These calculated values have been blurred a little, so none is exact

At the approximate HSE06 level, F at an interstitial site and Ca substituting for Ga on neighbouring sites in alpha-GaN (remark: Ca_Ga–F_i(0) can rearrange into a lower defect; Ca_Ga–F_i can rearrange into a lower defect) shows a thermodynamic 0/-1 level above the valence band of 1.11 eV. At the approximate r2SCAN level, vacancy-assisted Mg on Al sites (with V_Al) [-4] in AlN (space group P63mc) (wurtzite) (remark: The guest and the vacancy have formal charges of one sign, so they may repel, and be kept together only by the definition) shows a migration barrier (within the (0 0 1) plane) of 1.85 eV. At the approximate HSE06 level, Au on Si's site next to Sn on Si's site in silicon shows a pair binding energy for a Fermi level at the valence band's top of 0.97 eV. At the approximate HSE06 level, Sn occupying one Hf site directly beside Sr substituting for Hf in monoclinic HfO2 (remark: the host may rearrange around Sn_Hf–Sr_Hf(+1); a lower state of Sn_Hf–Sr_Hf(+1) may be missing; the host may rearrange around Sr_Hf(+1)) shows a reaction energy gain for Sn_Hf(0) + Sr_Hf(+1) → Sn_Hf–Sr_Hf(+1) of 0.05 eV.